Machine-learning estimates, not calculations

The 1NN complex of Fe at an interstitial site with a single Sc atom replacing Ce in ceria (CeO2) (space group Fm-3m) was studied in ML-predicted HSE06 (remark: shallow levels aren't counted), where its (+1/0) level measured from the valence band maximum equals 2.56 eV.
Ag on Si's site next to Au on Si's site in diamond cubic Si (space group Fd-3m) was studied in ML-predicted HSE06 (remark: shallow levels aren't counted), where its transition level above valence band (+1/0) equals 0.09 eV.
Within estimated HSE06, the 1NN complex of substitutional P on the W site with substitutional Al on the W site in 2H-WS2 (space group P63/mmc) (remark: shallow levels aren't counted) is found to have a -1/-2 thermodynamic level (from VBM) of 0.56 eV.
Li on Al's site next to P on Al's site in α-Al2O3 was studied in ML-predicted HSE06 (remark: shallow levels aren't counted), where its ε(+2/+1) above the valence band maximum equals 0.59 eV.
Ba on Si's site next to Si on Hf's site in hafnon, HfSiO4 was studied in ML-estimated HSE06 (remark: shallow levels aren't counted), where its location of ε(+1/0) above the valence band edge equals 1.22 eV.
A nearest-neighbor pair of S on the Se site and Lu in place of one W atom in bulk 2H-WSe2 was studied in estimated HSE06 (remark: shallow levels aren't counted), where its transition level above valence band (0/-1) equals 0.31 eV.
A nearest-neighbor pair of substitutional Na on the Mg sublattice and a Mn_Mg substitution in rock-salt MgO was studied in ML-estimated HSE06 (remark: shallow levels aren't counted), where its transition level above valence band (+2/+1) equals 0.64 eV.
The Ag_Zr substitutional defect paired with substitutional Si on the Zr site at nearest-neighbour distance in monoclinic ZrO2 was studied in estimated HSE06 (remark: shallow levels aren't counted), where its ε(+1/0) − E_V equals 0.57 eV.
Within ML-estimated HSE06, a complex of substitutional Ga on the Hf sublattice and a P_Zr substitution in Hf0.5Zr0.5O2 in hafnia's polar orthorhombic form, with Hf and Zr in alternate (001) planes (remark: shallow levels aren't counted) is found to have a ε(0/-2) − E_V of 4.49 eV.
Within ML-HSE06, a complex of substitutional Be on the Hf sublattice and C at an O site in polar orthorhombic HfO2 (remark: shallow levels aren't counted) is found to have an energy of the +4/+2 transition above the valence band top of 2.73 eV.
The Mg_C-Si_C complex in 4H-SiC was studied in surrogate HSE06 (remark: shallow levels aren't counted), where its transition level above valence band (+2/+1) equals 0.76 eV.
Within ML-HSE06, one Al atom in place of a host Si atom adjacent to Sr occupying one Si site in β-Si3N4 (space group P63/m) (remark: shallow levels aren't counted) is found to have a ε(-2/-3) − E_V of 3 eV.
The nearest-neighbour configuration of substitutional S on the C site and Li substituting for C in diamond was studied in ML-estimated HSE06 (remark: shallow levels aren't counted), where its thermodynamic -1/-2 level above the valence band equals 4.8 eV.
Within ML-HSE06, the Y-on-Ga substitution adjacent to Nb on the Ga sublattice in zinc-blende GaP (space group F-43m) (remark: shallow levels aren't counted) is found to have a +2/+1 level relative to the VBM of 0.62 eV.
Within estimated HSE06, the Li_Be substitutional defect in the first coordination shell of one N atom in place of a host O atom in wurtzite BeO (space group P63mc) (remark: shallow levels aren't counted) is found to have a location of ε(+2/+1) above the valence band edge of 1.32 eV.
Within ML-predicted HSE06, a complex of a Ga_Ge substitution and Y in place of one Ge atom in rutile GeO2 (remark: shallow levels aren't counted) is found to have a ε(+1/0) referenced to the valence band edge of 0.17 eV.
Li on Al's site next to a vacancy of La in rhombohedral LaAlO3 (space group R-3c) was studied in estimated HSE06 (remark: shallow levels aren't counted), where its thermodynamic +1/0 level above the valence band equals 0.48 eV.
The first-neighbour pair formed by Li at a site normally held by B and a vacancy on the N sublattice in bulk hexagonal BN was studied in ML-predicted HSE06 (remark: shallow levels aren't counted), where its transition level above valence band (+2/+1) equals 0.03 eV.
Within surrogate HSE06, As on the Te sublattice paired with Se on the Te sublattice at nearest-neighbour distance in zinc-blende CdTe (remark: shallow levels aren't counted) is found to have a +1/-1 charge-state transition energy above the VBM of 0.24 eV.
The I_Ge-Li_i pair in diamond-cubic Ge (space group Fd-3m) was studied in ML-predicted HSE06 (remark: shallow levels aren't counted), where its transition level above valence band (+2/0) equals 0.58 eV.
The Te-on-O substitution paired with an interstitial O atom at nearest-neighbour distance in A-La2O3 was studied in ML-HSE06 (remark: shallow levels aren't counted), where its (+4/+2) level measured from the valence band maximum equals 1.38 eV.
Cu replacing a Ga atom next to a N atom at an interstitial site in alpha-GaN was studied in ML-HSE06 (remark: shallow levels aren't counted), where its position of the +1/0 level above the VBM equals 1.19 eV.
Within ML-HSE06, the Cl_i defect as a nearest neighbour of N on the As sublattice in zinc-blende GaAs (space group F-43m) (remark: shallow levels aren't counted) is found to have a +1/0 charge-state transition energy above the VBM of 0.79 eV.
B in place of one Al atom next to a V_Al vacancy in zinc-blende AlAs (space group F-43m) was studied in ML-predicted HSE06 (remark: shallow levels aren't counted), where its transition level above valence band (0/-1) equals 0.7 eV.